These calculated values have been blurred a little, so none is exact

polar orthorhombic HfO2, V_O defect directly beside a vacancy on the O sublattice by approximate HSE06 -> neutral binding energy -0.2 eV
α-quartz SiO2, single Na interstitial with Ga on the Si sublattice as its nearest neighbour by approximate HSE06 -> binding energy in the neutral charge state 6.77 eV